{"compound": "amorphous Ti33W29Zr38", "method": "ML-r2SCAN", "remark": "a learned potential made the glass", "energy of formation from the elements [eV atom⁻¹]": 0.20}
{"compound": "cubic Ca24TlIn7O8 (110) surface", "space_group": "Pm-3m", "method": "ML-r2SCAN+rVV10", "work function φ [eV]": 2.67}
{"compound": "bilayer CrAgBi2Se6", "method": "ML-r2SCAN+rVV10", "remark": "this method failed a lab check", "work of adhesion (W_ad) [J/m^2]": 0.397}
{"compound": "interface between LaIr5 and AlGaN2 (10-10)", "method": "ML-r2SCAN", "interface energy per unit area [J/m^2]": 0.71}
{"compound": "junction between K0.5Na0.5TaO3 and BiSc0.75In0.25O3, strained to Ba0.5Ca0.5TiO3 (001)", "method": "an ML model of a dielectric-dependent hybrid with spin–orbit coupling", "remark": "this method failed a lab check", "conduction band offset (BiSc0.75In0.25O3 relative to K0.5Na0.5TaO3) [eV]": 0.71}
{"compound": "amorphous ZnO-In2O3-WO3 (26.7 mol% WO3 and 16.3 mol% In2O3, balance ZnO)", "method": "ML-r2SCAN", "remark": "a learned potential made the glass", "zero-frequency dielectric constant": 15.0}
{"compound": "monoclinic Rb2Ag2ZrSe2S2 (110) surface", "space_group": "C2", "method": "ML-r2SCAN+rVV10", "surface formation energy [J/m^2]": 0.38}
{"compound": "hexagonal Al7Zn8Pd8Rh2O34", "space_group": "P6_3/mmc", "method": "ML-r2SCAN", "remark": "without LO-TO splitting", "top zone-centre optical mode [1/cm]": 769}
{"compound": "monoclinic NaP3O8", "space_group": "P2_1/c", "system": "Na/P site exchange, charge: 0", "method": "ML-r2SCAN", "antisite pair formation energy (nearby sites) [eV]": 4.28}
{"compound": "triclinic Pb16HgHf15O48", "space_group": "P1", "method": "ML-r2SCAN, without spin-orbit coupling, over all directions", "electron effective mass [m₀]": 2.38}
{"compound": "Ra5Be3Ga2Sb6P2", "space_group": "P-1", "system": "(1-10) surface, from the bulk band edges", "method": "ML-HSE06", "E_vac − E_VBM [eV]": 3.57}
{"compound": "monoclinic bismuth vanadate (010)/cubic barium selenide (100) heterojunction", "method": "ML-r2SCAN+rVV10 with HSE06 band edges", "valence band offset (BiVO4 relative to BaSe) [eV]": -1.80}
{"compound": "RbYTeSe", "space_group": "R3m", "method": "ML-r2SCAN", "predicted bandgap [eV]": 1.77}
{"compound": "Sn3TeS3", "space_group": "I4132", "system": "S and Te on each other's sites, charge: 0", "method": "ML-r2SCAN", "antisite pair formation energy (nearby sites) [eV]": -0.09}
{"compound": "cubic Mg3AsCl3", "space_group": "Pm-3m", "system": "magnesium-site ytterbium (Yb_Mg)", "method": "ML-HSE06", "remark": "further charges may be stable", "(+1/0) level relative to the valence band maximum [eV]": 1.47}
{"compound": "orthorhombic PdRh2 (011) surface", "space_group": "Immm", "method": "an ML model of the study of adsorption in HSE06 (starting from r2SCAN+rVV10's structures)", "DFT-HSE06 adsorption energy of atomic sulfur [eV]": -2.24}
{"compound": "amorphous Sb9Te47S44", "method": "ML-r2SCAN+rVV10", "remark": "a learned potential made the glass", "Young's modulus E [GPa]": 17.6}
{"compound": "Mg2Ti2AsSb3", "space_group": "C2", "method": "ML-evGW0", "predicted bandgap [eV]": 0.91}
{"compound": "Y3ScLi2", "space_group": "P4/mmm", "method": "ML-r2SCAN", "predicted bandgap [eV]": 0.00}
{"compound": "orthorhombic Cd2Zn2Te3Se", "space_group": "Cmm2", "method": "ML-r2SCAN", "bulk modulus B_0 [GPa]": 47.4}
{"compound": "rhombohedral Ba5Fe3Mo2O12", "space_group": "R-3m", "method": "ML-r2SCAN+U", "modulus of rigidity [GPa]": 55}
{"compound": "rhombohedral ZnGaSbSe", "space_group": "R3m", "method": "ML-HSE06", "remark": "without LO-TO splitting", "top zone-centre optical mode [1/cm]": 244}
{"compound": "junction between La0.5Bi0.5InO3 and bismuth scandate, strained to PbZr0.75Sn0.25O3 (001)", "method": "an ML model of a dielectric-dependent hybrid with spin–orbit coupling", "remark": "this method failed a lab check", "conduction band offset (BiScO3 relative to La0.5Bi0.5InO3) [eV]": -0.47}
{"compound": "triclinic MnScTiO5", "space_group": "P-1", "method": "ML-r2SCAN+U+rVV10", "predicted bandgap [eV]": 1.60}